Estimates, from a fitted model

# ML-estimated ΔH_f [eV/atom]; ML-estimated incompressibility [gigapascals]; ML-estimated total thermal conductivity [W/(m K)]
intermetallic In₁.₃Pd₀.₇ = -0.51 95 84
lithium rhodium fluoride LiRhF₄ = -2.27 63 3.44
HoBrO = -3.29 46.6 3.44
Gd₄GeSe₂S₂O₁₀ = -2.56 92 2.00
intermetallic MnTa₂ = -0.11 222 19.3
Sb₅Pb₃ (P6₃/mcm) = -0.06 40.3 6.6
IBr₃ = -0.16 8.6 0.76
In0.01Al0.99Cl3 = -1.83 16.4 1.95
Hf5Pb3 = -0.36 103 5.1
intermetallic Y₅Ni₂ = -0.28 50.0 1.18
PCl4 = -0.76 8.3 1.47
CoSb0.5As2.42 (Im-3) = -0.26 123 10.0
Ba₂Te₂H₄O₉ = -1.72 48.4 1.43
holmium nickel sulfide HoNi₆S₈ = -0.74 96 3.43
SiPd₃ = -0.62 181 10.1
Nd₂Sm₃O₅F₅ = -4.13 126 2.81
PrAlCoRe₂O₁₁ = -2.30 87 2.07
KBO₃ = -1.82 26.9 2.09
ZnCrCl₈O₈ = -0.62 13.8 1.40
platinum germanide Pt₃Ge = -0.40 229 1.50
Se₀.₉₅Te₀.₀₅ = 0.02 15.5 1.01
Cs3AlO3 = -2.23 36.1 0.79
niobium nitride Nb₃N₅ = -0.96 287 12.0
SAl = -1.22 31.9 11.6
sodium potassium terbium chloride NaK₂TbCl₆ = -2.42 19.7 1.02
rubidium strontium fluoride Rb₂SrF₄ = -3.45 34.9 1.59
potassium strontium niobium oxide KSr₂Nb₃O₁₀ = -3.05 99 1.89
AgSi (I41/a) = 0.09 92 18.1
Tl2Cd2Te3 = -0.37 23.2 0.453
Na₂H₂SO₅ = -1.72 31.8 1.55
Yb6TiO11 = -3.67 160 2.99
copper silicide Cu₂Si = -0.06 134 71